Surrogate-model predictions for possibly hypothetical materials (not calculations):

According to ML-r²SCAN, Ag₂HgSnTeS₃ in No. 8 (calculated at 300 K) has a τ_median of heat-conducting phonons of 3.36 ps.
According to ML-r²SCAN+U, Ba₃Mn₂TiO₉ in No. 166 (calculated at 300 K) has a τ_median of heat-conducting phonons of 14.2 ps.
At the ML-r²SCAN+rVV10 level, ordered In₀.₇₅Al₀.₂₅Sb in No. 215 (calculated at 300 K) shows a τ_median of heat-conducting phonons of 134 ps.
At the ML-r²SCAN level, CaYF₅ in No. 14 (calculated at 300 K) shows a τ_median of heat-conducting phonons of 2.48 ps.
At the ML-r²SCAN+rVV10 level, Sr₃Ge₂Sb₄ in No. 14 (calculated at 300 K) shows a τ_median of heat-conducting phonons of 17.7 ps.
At the ML-r²SCAN level, BeHgSi₂P₄ in No. 2 (calculated at 300 K) shows a τ_median of heat-conducting phonons of 74 ps.
According to ML-r²SCAN, Mg₆HfO₈ in No. 28 (calculated at 300 K) has a τ_median of heat-conducting phonons of 9.8 ps.
At the ML-r²SCAN+rVV10 level, Mg₂Ti₃Cd₂S₁₀ in No. 164 (calculated at 300 K) shows a τ_median of heat-conducting phonons of 9.2 ps.
At the ML-r²SCAN level, PrAsO₃ in No. 109 (calculated at 300 K) shows a τ_median of heat-conducting phonons of 13.8 ps.
At the ML-r²SCAN level, NaLaSiS₄ in No. 4 (calculated at 300 K) shows a τ_median of heat-conducting phonons of 4.11 ps.
At the ML-r²SCAN+rVV10 level, DySbTe₃ in No. 160 (calculated at 300 K) shows a τ_median of heat-conducting phonons of 18.2 ps.
At the ML-r²SCAN+U level, CdNiSeO₆ in No. 163 (calculated at 300 K) shows a τ_median of heat-conducting phonons of 15.5 ps.
According to ML-r²SCAN, Gd₂HgS₄ in No. 122 (calculated at 300 K) has a τ_median of heat-conducting phonons of 7.4 ps.
According to ML-r²SCAN, NaYPbWSe6 in P21 (at 300 K) has a τ_median of heat-conducting phonons of 8.5 ps.
According to ML-r²SCAN, Na₂Mg₂O₃ in No. 14 (calculated at 300 K) has a τ_median of heat-conducting phonons of 1.87 ps.
At the ML-r²SCAN+rVV10 level, NaAu₂F₁₂ in No. 5 (calculated at 300 K) shows a τ_median of heat-conducting phonons of 5.7 ps.